F_Se in indium monoselenide (space group #187) was studied in ML-HSE06 (remark: further charges may be stable), where its donor level (0/+) above Ev equals 0.91 eV.